Estimates, from a fitted model

# ML-estimated lattice constant a [ångströms]; ML-estimated thermal conductivity k [W/(m K)]; ML-estimated shear modulus [gigapascals]
Fe5B0.7P2.3 [I4/mcm]: 7.6 4.75 80
BaIr4Sb11Ge [Im-3]: 9.2 2.27 53
Ba4Cr3MoO12 [Pm-3m]: 4.67 2.83 90
Ga2CoTe4 [Fd-3m]: 8.3 2.20 20
SnAgCsF6 [P-3]: 7.8 0.85 12
SmV2P10 [I4/mmm]: 8.5 3.60 67
CuNiLuBr [P4/nmm]: 3.93 18.6 27
In0.81Ga0.19As [F-43m]: 6.12 8.3 31
LiGe2Rh3 [P6/mmm]: 6.05 25.3 73
MoCaBa2S6 [I4/m]: 9.3 0.94 22
YSi2Pt5 [I4/mmm]: 7.0 11.3 66
Ba0.9Sr0.1Co2AsVO8 [R-3]: 5.43 2.23 39
platinum mononitride (PtN) [P4/mmm]: 3.09 73 90
TbSc3 [P6_3/mmc]: 3.91 10.7 28
TaBiMn [F-43m]: 6.20 8.1 46
Sn3LiSe6 [P-3m1]: 4.84 1.12 17
Tb2O2GeLi2 [P-3m1]: 4.47 2.10 61
MnPb2S4 [P-421c]: 8.8 0.73 17
Mg3SiH7 [P6_3/mmc]: 6.3 3.99 31
W3Fe3N [Fd-3m]: 10.6 6.6 130
GaCa3N3 [P6_3/m]: 7.4 4.30 51
Os2Zn20Ce [Fd-3m]: 11.8 15.1 52
Gd0.2InLa1.8Ni2 [P4/mbm]: 8.0 11.6 27
Zn3IrCe [I4mm]: 5.22 9.7 36
BaTl2MnO5 [I4/mcm]: 7.6 1.37 39
Ta2YbK2CsO8 [P-3m1]: 5.59 2.55 43
CaTiYb2O6 [R-3]: 6.8 3.44 76
La2CdNi1.42Pd0.25 [P4/mbm]: 9.0 9.6 21
Li0.41Na0.59NiO2 [R-3m]: 3.12 6.3 56
YbSb3O9 [I-43d]: 8.3 5.9 72
Ni2Te2O7 [Fd-3m]: 8.1 4.71 73
Dy3BWS9 [P6_3]: 10.4 1.16 29